Machine-learning estimates, not calculations

Compound  Theory  Remark  W_sep [J/m^2]
hexagonal Hf₅Ge₃(101̄0) on orthorhombic SrSnO₃(001)  ML-estimated r2SCAN+rVV10  this method failed a lab check: work of separation  3.91
cubic ZnSe(100) on orthorhombic LaInO₃(100)  ML-estimated r2SCAN+rVV10  -  0.87